Approximate values from a learned model for real and hypothetical materials

With ML-r²SCAN+rVV10, we obtain for 2L-NiC₂N₂Se₂ (remark: this method failed a lab check) a work of separation of 0.23 J m-2.
Calculations on Zn₉As₉Ir₂Rh (space group P4/mmm, no. 123) with ML-r²SCAN+rVV10 yield a predicted band gap E_g of 0.0 eV.
With ML-r²SCAN+rVV10 with HSE06 band edges, we obtain for a film of CdO (100) on Bi₂GeO₅ (100) a valence-band offset (CdO minus Bi₂GeO₅) of 0.7 eV.
With ML-HSE06, we obtain for Ce₂PuN₄ (space group Pbam, no. 55) a predicted band gap E_g of 1.3 eV.
Calculations on the (100) surface of Li3BaHoO4 (space group Pnma) with ML-r2SCAN yield a surface energy γ of 0.8 J m-2.
With ML-r²SCAN with HSE06's shift, we obtain for amorphous Si81In19 oxynitride with 21% N (remark: a learned potential made the glass; this method failed a lab check) a predicted E_g (Tauc) of 4.3 eV.
Calculations on NpICl₃ (space group P2₁/m, no. 11) with ML-HSE06 yield a predicted band gap E_g of 1.9 eV.
With ML-r2SCAN, we obtain for GeNiIr₃ (space group I4mm, no. 107) a heat of formation of 0.0 eV per atom.
With ML-r²SCAN+rVV10, we obtain for glassy indium tin germanium oxide (In₀.₆₄Sn₀.₂₅Ge₀.₁₁O₁.₆₈) (remark: a learned potential made the glass) a formation energy E_f of -1.8 eV per atom.
With ML-r2SCAN, we obtain for W₃Hf on amorphous HfO₂ (remark: a learned potential made the glass; this method failed a lab check) an effective workfunction Φ_eff of 3.7 eV.
Calculations on the (105) face of CuRuO₅ (space group P2/m, no. 10) with ML-RPBE yield an adsorption energy of atomic nitrogen at the GGA-RPBE level of 1.9 eV.
Calculations on Ti₃VSn₂N₂ (space group P3m1, no. 156) with ML-r2SCAN yield an intraband plasma frequency of 4.0 eV.